Learned estimates of DFT results for possibly hypothetical materials (not calculations):

ML-r²SCAN+rVV10 with HSE06 band edges gives CuZn(110) on CaWO4(112) (scheelite structure) an electron barrier height of 1.34 eV.